Machine-learned estimates follow: all values approximate what the named method would give, and none is a calculation or measurement. Some random noise has been added.

The estimated HSE06 value of the incremental interstitial binding energy for the Al_i defect bound to a vacancy decorated with four Zn on adjacent substitutional sites in germanium (remark: all defects neutral) is 3.4 eV.
Note on W(110) deposited over 0.73 ML of F on Fe2P-type Pd2Si(0001) (remark: not checked against measurements): relaxed adhesion energy (work per area to split the interface, minimized over which surface keeps the impurity) with estimated r2SCAN is 0.4 J/m².
Within the estimated HSE06 approximation, the binding energy (neutral pair relative to its separate neutral parts, positive if bound) for the first-neighbour pair formed by a single P atom replacing S and Br substituting for S in monolayer MoS2 takes the value 1.8 eV.
In the estimated HSE06 description of the vacancy-centred Sn2SiV cluster in Ge (remark: all defects neutral), the total vacancy-dopant binding energy is 1.73 eV.
In the case of anatase TiO2 with Bi substituting for Ti sitting right next to one F atom in an interstitial position, the neutral complex binding energy from estimated HSE06 is 3.3 eV.
What does estimated r2SCAN give for the work of adhesion (energy per area to part the interface into relaxed surfaces, leaving the impurity where the energy is lower) of the Ag(111)/TaN-ended Ta2N(11-21) (ε-Fe2N structure) junction incorporating 9.8 atoms of C per square nanometre (remark: not checked against measurements)? about 0.48 J/m2.
Result for interstitial W in the interfacial region of Ni2Si/Ge(111) (remark: an idealized interface), estimated r2SCAN level, segregation energy (final minus initial energy as the dopant leaves the semiconductor interior for the best interface site): -3.73 eV.
[estimated HSE06] The binding energy (cost of moving the two defects far apart, all species neutral) for In on the Si sublattice directly beside the Ta interstitial in 3C-SiC is 2.8 eV.
For reference, the estimated HSE06 binding energy (separated minus paired, all defects neutral) for substitutional Zn on the Si site as a nearest neighbour of one Pd atom in an interstitial position in SiGe, ordered as zinc blende (the real alloy is random) is 1.7 eV.
According to estimated HSE06, the defect binding energy (pair and separate parts all uncharged, positive means bound) for a defect pair in fluorite CaF2 with the O_i defect next to one Cl atom in place of a host F atom equals 0.2 eV.
In this work, the relaxed interfacial work of separation for the Au(001)/Si-ended FeSi-type CoSi(111) junction incorporating 11.3 atoms/nm² of Cl (remark: not checked against measurements) at the estimated r2SCAN level is 0.57 J/m2.
Our estimated r2SCAN+rVV10 estimate of the interfacial work of separation for the Ag(001)/TiN(001) (rock salt structure) stack with Cl at an areal density of 6.2 nm^-2 between the layers (remark: this method has passed no lab check, and failed one on pairs that react) is 1.1 J/m2.
In estimated HSE06, the pair binding strength (energy by which the neutral pair lies below its separate neutral constituents) associated with one Y atom in place of a host Si atom next to one Nb atom in place of a host Si atom in SiGe is about 1.89 eV.
The estimated r2SCAN functional places the interface segregation energy (referenced to the dopant inside the semiconductor, negative if the best interface site attracts it) for the amorphous La2O3/Si(001) heterointerface hosting an interstitial Sc atom (remark: an idealized interface; a learned potential made the glass) at about -0.9 eV.
According to estimated HSE06, the binding energy (drop in energy from two distant neutral defects to one neutral pair) for a single C interstitial paired with Ru at a site normally held by Ge at nearest-neighbour distance in SiGe, ordered as zinc blende (the real alloy is random) equals 1.60 eV.
